amorphous S18Ga4Se78 by ML-r2SCAN with HSE06's shift (remark: a learned potential made the glass; this method failed a lab check) -> predicted Tauc gap 1.51 eV
a-(HfO2)0.46(BaO)0.38(TiO2)0.16 by ML-r2SCAN with HSE06's shift (remark: a learned potential made the glass; this method failed a lab check) -> predicted Tauc gap 4.75 eV
amorphous Zr62P26Sr12 oxide by ML-r2SCAN with HSE06's shift (remark: a learned potential made the glass; this method failed a lab check) -> predicted Tauc gap 5.40 eV
a-Si46Te37S17 (at.%) by ML-r2SCAN with HSE06's shift (remark: a learned potential made the glass; this method failed a lab check) -> predicted Tauc gap 1.38 eV
amorphous Al88Si12 oxynitride with 42% N by ML-r2SCAN with HSE06's shift (remark: a learned potential made the glass; this method failed a lab check) -> predicted Tauc gap 4.55 eV
a-Ge4As9Sb87 (at.%) by ML-r2SCAN with HSE06's shift (remark: a learned potential made the glass; this method failed a lab check) -> predicted Tauc gap 0.37 eV
amorphous Hf82Ta18 oxide by ML-r2SCAN with HSE06's shift (remark: a learned potential made the glass; this method failed a lab check) -> predicted Tauc gap 5.02 eV
a-(CaO)0.75(P2O5)0.25 by ML-r2SCAN with HSE06's shift (remark: a learned potential made the glass; this method failed a lab check) -> predicted Tauc gap 6.48 eV
a-(TiO2)0.925(K2O)0.075 by ML-r2SCAN with HSE06's shift (remark: a learned potential made the glass; this method failed a lab check) -> predicted Tauc gap 4.09 eV
a-Ga35Te45S20 (at.%) by ML-r2SCAN with HSE06's shift (remark: a learned potential made the glass; this method failed a lab check) -> predicted Tauc gap 1.00 eV
amorphous Ti42S36Te22 by ML-r2SCAN with HSE06's shift (remark: a learned potential made the glass; this method failed a lab check) -> predicted Tauc gap 1.77 eV
a-(GeO2)0.364(SnO2)0.338(In2O3)0.156(Al2O3)0.143 by ML-r2SCAN with HSE06's shift (remark: a learned potential made the glass; this method failed a lab check) -> predicted Tauc gap 2.99 eV
a-(GeO2)0.637(Al2O3)0.274(ZrO2)0.089 by ML-r2SCAN with HSE06's shift (remark: a learned potential made the glass; this method failed a lab check) -> predicted Tauc gap 4.73 eV
a-Al0.5Ta0.37Nb0.13O0.918N0.721 by ML-r2SCAN with HSE06's shift (remark: a learned potential made the glass; this method failed a lab check) -> predicted Tauc gap 3.41 eV
amorphous Al51Si32Fe17 oxide by ML-r2SCAN with HSE06's shift (remark: a learned potential made the glass; this method failed a lab check) -> predicted Tauc gap 4.50 eV
a-Hf0.63Al0.33Si0.04O1.117N0.479 by ML-r2SCAN with HSE06's shift (remark: a learned potential made the glass; this method failed a lab check) -> predicted Tauc gap 3.93 eV
a-(HfO2)0.864(Nb2O5)0.068(Ta2O5)0.068 by ML-r2SCAN with HSE06's shift (remark: a learned potential made the glass; this method failed a lab check) -> predicted Tauc gap 4.50 eV
a-(TiO2)0.895(La2O3)0.105 by ML-r2SCAN with HSE06's shift (remark: a learned potential made the glass; this method failed a lab check) -> predicted Tauc gap 4.15 eV
a-(ZrO2)0.625(Ta2O5)0.25(HfO2)0.125 by ML-r2SCAN with HSE06's shift (remark: a learned potential made the glass; this method failed a lab check) -> predicted Tauc gap 4.83 eV
a-In46Te7Se47 (at.%) by ML-r2SCAN with HSE06's shift (remark: a learned potential made the glass; this method failed a lab check) -> predicted Tauc gap 0.93 eV
a-La0.84Ca0.16O1.237N0.122 by ML-r2SCAN with HSE06's shift (remark: a learned potential made the glass; this method failed a lab check) -> predicted Tauc gap 3.25 eV
a-Ag15As32Se53 (at.%) by ML-r2SCAN with HSE06's shift (remark: a learned potential made the glass; this method failed a lab check) -> predicted Tauc gap 1.08 eV
amorphous Mg68La19Ti13 oxide by ML-r2SCAN with HSE06's shift (remark: a learned potential made the glass; this method failed a lab check) -> predicted Tauc gap 4.63 eV
a-Ge48Te38Se14 (at.%) by ML-r2SCAN with HSE06's shift (remark: a learned potential made the glass; this method failed a lab check) -> predicted Tauc gap 0.44 eV